Estimates for ideal, clean interfaces

* AgIn<sub>5</sub>Se<sub>8</sub> (001)/LiBr (100) interface: estimated r²SCAN+rVV10 work per unit area to separate the interface into two free surfaces 0.22 J m⁻²
* Yb (100)/Rb<sub>2</sub>HgO<sub>2</sub> (001) interface: estimated r²SCAN+rVV10 (remark: this method failed a lab check: work of separation) work per unit area to separate the interface into two free surfaces 0.43 J m⁻²
* Ni<sub>3</sub>P (110)/Ta<sub>2</sub>Ni (110) interface: estimated r²SCAN+rVV10 work per unit area to separate the interface into two free surfaces 4.59 J m⁻²
* Re (0001)/BaF<sub>2</sub> (111) interface: estimated r²SCAN+rVV10 (remark: this method failed a lab check: work of separation) work per unit area to separate the interface into two free surfaces 0.69 J m⁻²